Estimates, from a fitted model

For each compound: ML-estimated E_g [electron-volts]; ML-estimated temperature of fusion [K]; ML-estimated static dielectric constant
BaPr2CdS5: 2.38 1700 19.6
SrReO3: 1.12 2200 29.3
Sr3P0.0291Bi1.06N0.9409O0.05: 0.87 1700 26.0
CsInPb2S6: 1.89 940 17.3
Y0.85Ho0.15Cu3Te3: 0.34 1300 17.0
Li0.28Zn0.5Ge1.72Ga0.5N3: 3.28 1700 10.1
Ca2Co0.2Ni0.8MoO6: 1.79 1800 18.9
Pnma Hf0.3Zr0.7SO5: 5.20 1500 12.3
Lu(InSe2)3: 1.35 1300 16.4
InSb0.75As0.25: 0.13 870 16.1
H2Be4In4O11: 4.04 1700 12.7
Al0.9Ga0.1As0.81Sb0.19: 1.77 1500 11.1
AgSr1.8Sn0.2GaTe4: 0.96 1200 17.6
ZnTe0.25S0.75: 2.86 1700 9.1
AgGaSe1.8Te0.2: 1.65 1100 10.2
GeSrS3: 3.04 1200 9.9